Estimated by a model fitted to DFT

- monoclinic ZrO2, Ag occupying one Zr site and the V_Zr defect on neighbouring sites: ML-HSE06 (remark: shallow levels aren't counted) location of ε(-2/-3) above the valence band edge 2.02 eV
- 4H-SiC, Cr_i-F_i complex: ML-estimated HSE06 (remark: shallow levels aren't counted) +3/+1 ionization level above the VBM 0.17 eV